Estimated by a model fitted to DFT

At the estimated hybrid DFT (HSE06) level, the Ca-C pair (Ca_In–C_In) in bixbyite In2O3 (remark: shallow levels aren't counted) shows a (2+/+) charge transition level below the CBM of 2.33 eV.
At the ML-hybrid DFT (HSE06) level, the W-Be pair (W_Ga–Be_Ga) in GaN shows a pair binding energy (Be_Ga^{-} + W_Ga^{+} ⇌ (Be_Ga-W_Ga)^{0}, > 0 is attractive) of 0.59 eV.
According to estimated hybrid DFT (HSE06), Re on W's site next to Re on W's site in 2H-WSe2 in P63/mmc (remark: shallow levels aren't counted) has a (+/0) charge transition level above the VBM of 0.74 eV.
At the ML-estimated hybrid DFT (HSE06) level, migration of the Fe_Be–v_Be pair in wurtzite BeO (q=-2) shows a migration barrier of 2.06 eV.